All values below are estimates from a machine-learned model of what the named method would give, not calculations or measurements. Some random noise has been added.

Method: ML-r2SCAN+rVV10; property: relaxed work of separation (cost per unit area of detaching the film, with the impurity on the more favourable face); structure: the Ru (0001)/SrO (110) interface with N at a dose of 1.2e15 cm^-2 (remark: this method failed a lab check: a work of adhesion's change between two substrates); value: 1.32 J m-2.
Using ML-r2SCAN, we find that the dopant segregation energy for the Pd_i defect at the buried interface of Ir<sub>2</sub>Si-covered Si (111) (remark: an idealized interface) is about -1.7 eV.
Estimated complex binding energy for neutral pair from neutral constituents (positive = bound) for Ba on Ge's site next to interstitial F in diamond-cubic Ge (Fd-3m) (ML-HSE06): 1.7 eV.
Within the ML-HSE06 approximation, the complex binding energy (> 0 is attractive) for neutral pair from neutral constituents for a substitutional vanadium impurity paired with interstitial sulfur in cubic diamond (C) takes the value about 8.6 eV.
